Estimates, from a fitted model

For each compound: ML-estimated thermal conductivity κ [W/(m K)]; ML-estimated Debye temperature [K]
Ca0.71Sr0.29F2 is 4.07 450
LaCu0.3K0.1Te2 is 0.77 190
Ti2As is 9.7 390
KHg2I4Cl is 0.293 95
AgHg2InSe3.8S0.2 is 0.64 160
CuCo0.36Sn1.64S4 is 1.11 290
Zn2Ge is 21.4 320
K2CdSiO4 is 2.09 350